Estimated by a model fitted to DFT

[estimated r2SCAN+rVV10] hexagonal Ho(0001) with an orthorhombic SrSn(001) overlayer: work of separation = 1.6 J/m²
[estimated r2SCAN+rVV10] P-6m2 WC(10-10) on Fm-3m Co2FeAl(110): work of separation = 4.7 J/m²
[estimated r2SCAN+rVV10] CuPd(110) on top of CaTiO3(100) (orthorhombic perovskite type) (remark: this method failed a lab check: a work of adhesion's change between two substrates): work of separation = 1.1 J/m²
[estimated r2SCAN+rVV10] P-3m1 CaCd2Sb2(0001) on Pm-3m UO3(110): work of separation = 0.6 J/m²
[estimated r2SCAN+rVV10] orthorhombic Au2O3(100) with a monoclinic ZrSe3(001) overlayer: work of separation = 0.4 J/m²
[estimated r2SCAN+rVV10] Cmcm ZrSi(001) on F-43m CuI(110) (remark: this method failed a lab check: work of separation): work of separation = 1.3 J/m²
[estimated r2SCAN+rVV10] cubic Co(100) with a tetragonal Sn(100) overlayer: work of separation = 2.9 J/m²
[estimated r2SCAN+rVV10] Pb(111) on top of B-terminated W2B(001) (CuAl2 type) (remark: this method has passed no lab check, and failed one on pairs that react): work of separation = 1.4 J/m²